Learned estimates of DFT results for real and hypothetical materials (not calculations):

Task: estimate the ML-HSE06 result for non-crystalline Si₃₂.₁Sc₄.₂Al₁.₉O₃₉N₂₂.₉ (remark: a learned potential made the glass).
Answer: estimated band gap E_g including band-tail states 4.25 eV

Q: What does ML-r²SCAN give for the (001) surface of Li2BeF4 (Cmcm) (from the bulk band edges)?
A: The ionisation energy is 9.25 eV.

Task: estimate the ML-HSE06+SOC result for the Ga₀.₅₆₂₅In₀.₄₃₇₅Sb–Al₀.₈₇₅In₀.₁₂₅Sb heterointerface on InP(001) (remark: this method failed a lab check).
Answer: valence-band edge of In₀.₄₃₇₅Ga₀.₅₆₂₅Sb above that of In₀.₁₂₅Al₀.₈₇₅Sb 0.50 eV

Task: estimate the ML-r2SCAN+rVV10 result for Tl2TeI2Cl4 (I4/m).
Answer: estimated E_g 2.03 eV

Task: estimate the ML-r²SCAN result for the (0001) F6 La1 Sn6 surface (P6/mmm, no. 191).
Answer: ΔE_H* (r2SCAN) 0.09 eV

Task: estimate the ML-r²SCAN result for the (10-11) surface of LaZr2Cr9 (R-3m).
Answer: surface energy γ 1.69 J m-2

Q: What does ML-r²SCAN give for amorphous SiO₂/HfO₂ with a mixed-oxide dipole layer (75% U, 25% Sc) (remark: a learned potential made the glass; this method failed a lab check; the HfO2 is largely crystalline)?
A: The threshold voltage shift ΔV_th is -0.176 V.

Q: What does ML-r²SCAN give for Ba3Sr on amorphous SiO2 (remark: a learned potential made the glass; this method failed a lab check)?
A: The effective workfunction Φ_eff is 2.84 eV.

Q: What does ML-r2SCAN+rVV10 give for a neutral V_Se center in Sc4 Se1 Te4 (C2/m, no. 12) (Se-rich)?
A: The ΔE_f is 4.69 eV.

Q: What does ML-r2SCAN+rVV10 give for Cr1 Fe2 Ti3 (P4mm, no. 99)?
A: The estimated E_g is 0.00 eV.

Task: estimate the ML-r²SCAN result for the (105) Mn1 Nd2 O4 surface (I4/mmm, no. 139).
Answer: surface energy γ 0.99 J m-2

Task: estimate the ML-r2SCAN+rVV10 result for NiCuZn2Sb (P3m1).
Answer: estimated E_g 0.00 eV